Surrogate-model predictions

| formula | symmetry | case | functional | remark | result |
|---|---|---|---|---|---|
| diamond cubic Si | Fd-3m | complex of a vanadium interstitial defect and a Li interstitial defect | estimated HSE06 | shallow levels aren't counted | E(1+/0) - E_VBM 0.89 eV |
| zinc-blende Si0.5Ge0.5 | F-43m | Zn-Be pair (Zn_Ge–Be_Ge), modeled as an ordered alloy | ML-HSE06 | - | binding energy of the complex ((Be_Ge-Zn_Ge)[3-] from Be_Ge[2-] + Zn_Ge[2-] + h⁺, positive means attraction) -0.63 eV |
| 4H-SiC | P6_3mc | Ge-F pair (Ge_C–F_C) | ML-HSE06 | - | binding energy of the complex ((F_C-Ge_C)[3+] from F_C[3+] + Ge_C[0], positive means attraction) 0.42 eV |
| zinc-blende GaSb | F-43m | H-Sc pair (H_i–Sc_Ga) | estimated HSE06 | - | binding energy of the complex (neutral defects, positive means attraction) 0.22 eV |
| baddeleyite-type HfO2 | - | P-Nb pair (P_Hf–Nb_Hf) | ML-predicted HSE06 | - | binding energy of the complex (neutral defects, positive means attraction) 0.43 eV |
| sinoite (Si2N2O) | - | Cl-Al pair (Cl_O–Al_Si) | estimated HSE06 | shallow levels aren't counted | E(0/2-) - E_VBM 5.35 eV |
| diamond-cubic Ge | - | O-Zn pair (O_i–Zn_Ge) | surrogate HSE06 | - | binding energy of the complex ((Zn_Ge-O_i)[0] from Zn_Ge[2-] + O_i[0] + 2 h⁺, positive means attraction) 0.21 eV |
| α-quartz SiO2 | P3_221 | K-Cd pair (K_i–Cd_Si) | surrogate HSE06 | shallow levels aren't counted | E(1-/3-) - E_VBM 7.78 eV |
| alpha-Al2O3 | R-3c | Ge on Al's site next to interstitial K | ML-predicted HSE06 | shallow levels aren't counted | E_CBM - E(0/2-) 0.99 eV |
| m-ZrO2 | - | vacancy-Sn pair (V_Zr–Sn_Zr) | surrogate HSE06 | - | binding energy of the complex ((Sn_Zr-V_Zr)[6-] from Sn_Zr[2-] + V_Zr[4-], positive means attraction) -0.85 eV |
| InGaZnO4 | P2/m | Hf-Al pair (Hf_In–Al_Zn), modeled as an ordered alloy | ML-HSE06 | - | binding energy of the complex ((Al_Zn-Hf_In)[2+] from Al_Zn[1+] + Hf_In[1+], positive means attraction) -0.19 eV |
| bixbyite In2O3 | - | Be-Be pair (Be_In–Be_In) | estimated HSE06 | shallow levels aren't counted | E_CBM - E(2+/1+) 1.86 eV |